Surrogate-model predictions

When the 0 state of N_Si + V_Si complex in SiC in F-43m (3C) is calculated with surrogate r2SCAN, the migration barrier is 6.26 eV.